Estimates, from a fitted model

The ML-estimated band gap of Cs0.94Rb0.06YTe3O8 at room temperature is 3.09 eV.
- Ti0.2Zr0.8SiO4: ML-estimated band gap ~ 5.41 electron volts
Actually the ML-estimated band gap of Cs3Sb0.55Bi1.45Br9 is 2.4 eV.
Inset: Gd0.95Pr0.05As4; ML-estimated fundamental band gap = 0.68 electron-volts.